According to ML-DFT (r2SCAN), VZn2In [P4/mmm] (remark: without LO-TO splitting) has a highest zone-center phonon frequency of 240 cm⁻¹.
According to ML-DFT (r2SCAN), Mg3ZnO4 [P-43m] (remark: without LO-TO splitting) has a highest zone-center phonon frequency of 566 cm⁻¹.